Estimated by a model fitted to DFT

## GeO2, mobile interstitial H [-1], α-quartz
ML-predicted HSE06 results
rate-limiting migration barrier: 0.63 eV

## HfSiO4, interstitial Sc atoms with charge +3, zircon-type
surrogate HSE06 results
hopping barrier for long-range diffusion: 0.89 eV

## bulk 2H-WSe2, interstitial P atoms [+1]
ML-predicted r2SCAN results
migration enthalpy: 0.95 eV

## ZnSe [F-43m], C on interstitial sites [0], zinc-blende
estimated r2SCAN results
kinetic barrier to long-range diffusion: 0.94 eV

## hcp Co, La_Co–V_Co complex
ML-r2SCAN results
hopping barrier for long-range diffusion: 1.45 eV

## ZnO [P63mc], N(i) [-1], wurtzite
estimated r2SCAN results
migration barrier: 1.57 eV

## GaP [F-43m], vacancy-assisted Nb on Ga sites (with V_Ga) in charge state -1, zinc-blende
ML-estimated r2SCAN results
energy barrier for diffusion (excluding formation): 2.25 eV

## Nb, Cl(Nb) diffusing via V(Nb), bcc
ML-r2SCAN results
migration barrier: 1.13 eV

## ZnS, Zr_Zn–V_Zn complex, q = 0, zinc-blende
surrogate HSE06 results
rate-limiting migration barrier: 1.72 eV

## SiC, In in interstitial configuration, q = +3, 3C
ML-r2SCAN results
activation energy for migration: 3.28 eV

## Ga2O3 [C2/m], Mo migration by the interstitial mechanism, β-phase, charge 0
estimated HSE06 results
migration energy: 1.11 eV

## GaSb [F-43m], Li_Ga–V_Ga pair, q = -3, zinc-blende
estimated r2SCAN results
activation energy for migration: 1.65 eV